# Values estimated by a neural network for possibly hypothetical materials (not calculations)

## orthorhombic Be4H7Cl (Pmn2_1)
ML-r2SCAN shifted to the HSE06 gap results
direct-transition absorption coefficient α(589 nm): 0 per μm

## PoMoRhO5 (Cc)
ML-r2SCAN+U shifted to the HSE06 gap results
direct-transition absorption coefficient α(589 nm): 21 per μm

## monoclinic Na2AcBiS4 (P2/m)
ML-r2SCAN+rVV10 shifted to the HSE06 gap results
direct-transition absorption coefficient α(589 nm): 0 per μm

## NbTe2I2 (C2/m)
ML-r2SCAN shifted to the HSE06 gap results
direct-transition absorption coefficient α(589 nm): 11 per μm